Calculated results with some random noise added

approximate hybrid DFT (HSE06) run on monoclinic HfO2 (space group P21/c), Nb on Hf's site next to interstitial O (remark: the host may rearrange around Nb_Hf–O_i(-3)) finished: triple acceptor level (2-/3-) below Ec = 1.46 eV